## In8Ge7Te17Se68 glass (at.%)
ML-r²SCAN+D3 results
remark: a learned potential made the glass
energy of formation: -0.1 eV atom⁻¹

## Ge9Si17Se74 glass (at.%)
ML-r²SCAN+D3 results
remark: a learned potential made the glass
energy of formation: -0.2 eV atom⁻¹

## Sr0.46Si0.38Sc0.16O1.17N0.19 glass
ML-r²SCAN results
remark: a learned potential made the glass
energy of formation: -3.0 eV atom⁻¹

## Si17As10Te64Se9 glass (at.%)
ML-r²SCAN+D3 results
remark: a learned potential made the glass
energy of formation: 0.0 eV atom⁻¹

## Ta2O5–SiO2–Y2O3–TiO2 glass (29.9 mol% Ta2O5, 55.8 mol% SiO2, 6.1 mol% Y2O3, 8.2 mol% TiO2)
ML-r²SCAN results
remark: a learned potential made the glass
energy of formation: -3.0 eV atom⁻¹

## Si24Te14Se62 glass (at.%)
ML-r²SCAN+D3 results
remark: a learned potential made the glass
energy of formation: -0.3 eV atom⁻¹

## As27Sb24Te38Se11 glass (at.%)
ML-r²SCAN+D3 results
remark: a learned potential made the glass
energy of formation: 0.0 eV atom⁻¹

## Sb22Te15S63 glass (at.%)
ML-r²SCAN+D3 results
remark: a learned potential made the glass
energy of formation: -0.1 eV atom⁻¹

## amorphous As50Sb6Se21S23
ML-r²SCAN+D3 results
remark: a learned potential made the glass
energy of formation: 0.0 eV atom⁻¹

## SiO2–Al2O3–Y2O3 glass (76.5 mol% SiO2, 13 mol% Al2O3, 10.5 mol% Y2O3)
ML-r²SCAN results
remark: a learned potential made the glass
energy of formation: -3.1 eV atom⁻¹

## Ga29Se71 glass (at.%)
ML-r²SCAN+D3 results
remark: a learned potential made the glass
energy of formation: -0.4 eV atom⁻¹

## SiO2–Y2O3–Sc2O3–Ta2O5 glass (70.1 mol% SiO2, 16.2 mol% Y2O3, 7.8 mol% Sc2O3, 5.8 mol% Ta2O5)
ML-r²SCAN results
remark: a learned potential made the glass
energy of formation: -3.2 eV atom⁻¹

## Si0.4Ta0.36Y0.24O1.03N0.69 glass
ML-r²SCAN results
remark: a learned potential made the glass
energy of formation: -2.3 eV atom⁻¹

## SiO2–La2O3–MgO glass (59.5 mol% SiO2, 26.6 mol% La2O3, 13.9 mol% MgO)
ML-r²SCAN results
remark: a learned potential made the glass
energy of formation: -3.3 eV atom⁻¹

## Ge32Sb13Se55 glass (at.%)
ML-r²SCAN+D3 results
remark: a learned potential made the glass
energy of formation: -0.1 eV atom⁻¹

## amorphous As31Ga7Se62
ML-r²SCAN+D3 results
remark: a learned potential made the glass
energy of formation: -0.1 eV atom⁻¹

## Si0.73Y0.27O1.65N0.14 glass
ML-r²SCAN results
remark: a learned potential made the glass
energy of formation: -3.0 eV atom⁻¹

## amorphous Y36Sr35La29 oxide
ML-r²SCAN results
remark: a learned potential made the glass
energy of formation: -3.2 eV atom⁻¹

## Si14Sb23Se63 glass (at.%)
ML-r²SCAN+D3 results
remark: a learned potential made the glass
energy of formation: -0.3 eV atom⁻¹

## SiO2–Al2O3–TiO2 glass (81.8 mol% SiO2, 13.6 mol% Al2O3, 4.5 mol% TiO2)
ML-r²SCAN results
remark: a learned potential made the glass
energy of formation: -3.0 eV atom⁻¹

## Ge9As23Sb38S30 glass (at.%)
ML-r²SCAN+D3 results
remark: a learned potential made the glass
energy of formation: 0.0 eV atom⁻¹

## Ge41Te59 glass (at.%)
ML-r²SCAN+D3 results
remark: a learned potential made the glass
energy of formation: 0.1 eV atom⁻¹

## Si0.65Mg0.35O1.41N0.16 glass
ML-r²SCAN results
remark: a learned potential made the glass
energy of formation: -2.7 eV atom⁻¹

## La2O3–SiO2–TiO2–MgO glass (31.6 mol% La2O3, 28.9 mol% SiO2, 21.1 mol% TiO2, 18.4 mol% MgO)
ML-r²SCAN results
remark: a learned potential made the glass
energy of formation: -3.4 eV atom⁻¹

## Ge7As22Sb16Se55 glass (at.%)
ML-r²SCAN+D3 results
remark: a learned potential made the glass
energy of formation: -0.1 eV atom⁻¹

## amorphous Ge28Si7Ga65
ML-r²SCAN+D3 results
remark: a learned potential made the glass
energy of formation: -0.4 eV atom⁻¹

## Ge18Si4Te39Se39 glass (at.%)
ML-r²SCAN+D3 results
remark: a learned potential made the glass
energy of formation: -0.1 eV atom⁻¹

## Ge11Si14Sb17Se48S10 glass (at.%)
ML-r²SCAN+D3 results
remark: a learned potential made the glass
energy of formation: -0.3 eV atom⁻¹

## amorphous Al45Mg29Si16Ti10 oxide
ML-r²SCAN results
remark: a learned potential made the glass
energy of formation: -3.0 eV atom⁻¹

## amorphous Ge22As7S71
ML-r²SCAN+D3 results
remark: a learned potential made the glass
energy of formation: -0.2 eV atom⁻¹

## Si0.4Ta0.39Y0.21O1.2N0.59 glass
ML-r²SCAN results
remark: a learned potential made the glass
energy of formation: -2.4 eV atom⁻¹

## Si8As39Te34Se19 glass (at.%)
ML-r²SCAN+D3 results
remark: a learned potential made the glass
energy of formation: 0.0 eV atom⁻¹